Surrogate-model predictions

Formula & Theory & Remark & Result \\
\hline
film of Mo₃B₂(100) (P4/mbm) on CdSnAs₂(100) (I4̄2d) & ML-r2SCAN+rVV10 & this method failed a lab check: work of separation & work of interfacial separation 2.25 J m-2 \\
film of Al(100) (Fm3̄m) on TiIr₃(100) (Pm3̄m) & ML-r2SCAN+rVV10 & - & work of interfacial separation 6.41 J m-2 \\
Pt(111) on TaN(10−11) (ε-TaN structure) & ML-r2SCAN+rVV10 & this method has passed no lab check, and failed one on pairs that react & work of separation (WoS) 4 J m-2 \\
film of YB₁₂(111) (Fm3̄m) on HoTl(110) (Pm3̄m) & ML-r2SCAN+rVV10 & - & work of interfacial separation 3.2 J m-2 \\
Ti₂N(111)–Sr(001) interface & ML-r2SCAN+rVV10 & this method has passed no lab check, and failed one on pairs that react & work of separation (WoS) 1.29 J m-2 \\
film of Al(100) (Fm3̄m) on IrGe(001) (Pnma) & ML-r2SCAN+rVV10 & - & work of interfacial separation 2.98 J m-2 \\
film of NdZn(100) (Pm3̄m) on BiGaO₃(100) (Pcca) & ML-r2SCAN+rVV10 & this method failed a lab check: work of separation & work of interfacial separation 3.11 J m-2 \\
film of V₂AlC(0001) (P6₃/mmc) on CaSb₂O₆(112̄0) (P3̄1m) & ML-r2SCAN+rVV10 & this method failed a lab check: work of separation & work of interfacial separation 4.81 J m-2 \\
Fm-3m Al(111) on P-4m2 Ga2AsP(112) [zincblende (110)] & ML-r2SCAN+rVV10 & this method failed a lab check: work of separation & work of interfacial separation 0.98 J m-2 \\
film of ScPt(110) (Pm3̄m) on TiB₂(101̄2) (P6/mmm) & ML-r2SCAN+rVV10 & - & work of interfacial separation 3.17 J m-2 \\
film of PtCoO₂(112̄0) (R3̄m) on Ca₂Ge(100) (Pnma) & ML-r2SCAN+rVV10 & this method failed a lab check: work of separation & work of interfacial separation 2.51 J m-2 \\
R-3m RbHoO2(0001) on Fm-3m K2PtCl6(111) & ML-r2SCAN+rVV10 & - & work of interfacial separation 0.5 J m-2 \\
film of TiSi(210) (Pnma) on Os(0001) (P6₃/mmc) & ML-r2SCAN+rVV10 & - & work of interfacial separation 4.56 J m-2 \\
film of Pd(110) (Fm3̄m) on Nb₅Se₄(100) (I4/m) & ML-r2SCAN+rVV10 & - & work of interfacial separation 2.26 J m-2 \\
film of CuSe₂(010) (Pnnm) on BaMoO₃(100) (Pm3̄m) & ML-r2SCAN+rVV10 & - & work of interfacial separation 1.15 J m-2 \\
SnO₂(100)–W(110) interface & ML-r2SCAN+rVV10 & this method failed a lab check: a work of adhesion's change between two substrates & work of separation (WoS) 3.36 J m-2 \\